# Estimates from a network trained on simulations

Al0.9375Ga0.0625As0.1875P0.8125/Hg0.375Zn0.625S interface, strained to GaAs (001)
functional: ML-HSE06 + SOC
remark: this method failed a lab check
hole barrier from the first layer into the second: 0.4 eV

ClO4Sb3 (No. 13)
functional: ML-DFT-r2SCAN
electronic permittivity: 4.7

AsPSr3 (No. 14)
functional: ML-DFT-r2SCAN
mean electron effective mass: 0.27 m_e

AsK2O4Rb (No. 12)
functional: ML-DFT-HSE06
predicted band gap: 5.4 eV

amorphous AlTaLaOx (Al:Ta:La = 56:34:10)
functional: ML-r2SCAN+rVV10
remark: a learned potential made the glass
formation energy: -3.2 eV/atom

Ga3Gd7Ge16Ni12 (No. 19)
functional: ML-DFT-r2SCAN
shear modulus: 64 GPa

Al7Sb8Sc (No. 7)
functional: ML-DFT-HSE06
predicted band gap: 1.6 eV

amorphous Ga62Al30Ti8 oxide
functional: ML-r2SCAN with HSE06's shift
remark: a learned potential made the glass; this method failed a lab check
predicted Tauc gap: 4.1 eV

(Ra,Ta)Ox-inserted amorphous SiO2/HfO2 (inserted cations: 75% Ra, 25% Ta)
functional: ML-DFT-r2SCAN
remark: a learned potential made the glass; this method failed a lab check; the HfO2 is largely crystalline
threshold shift: -0.95 V

(Dy,Ta)Ox-inserted amorphous SiO2/HfO2 (inserted cations: 75% Dy, 25% Ta)
functional: ML-DFT-r2SCAN
remark: a learned potential made the glass; this method failed a lab check; the HfO2 is largely crystalline
threshold shift: -0.27 V

Hf3Sr (Pm-3n)
functional: ML-DFT-r2SCAN
shear modulus: 31 GPa

amorphous Bi–S (8 at.% Bi and 92 at.% S)
functional: ML-DFT-r2SCAN
remark: a learned potential made the glass
static dielectric constant: 6.6

Pnma Ru2Si(001) on P42/mnm MgF2(100), fit 4
functional: ML-r2SCAN+rVV10 with HSE06 band edges
remark: this method failed a lab check
electron barrier: 2.9 eV

NaSnBr3 (R3c), (11-20) surface
functional: ML-r2SCAN+rVV10
surface energy: 0.2 J/m2

amorphous B–C–N (29 at.% B, 56 at.% C and 15 at.% N, ρ = 2.425 g/cm³)
functional: ML-r2SCAN+rVV10
remark: a learned potential made the glass
formation energy: 0.1 eV/atom

GaAs0.5625P0.4375/In0.5Al0.3125Ga0.1875P interface, strained to AlP (001)
functional: ML-HSE06 + SOC
remark: this method failed a lab check
electron barrier from the first layer into the second: -0.3 eV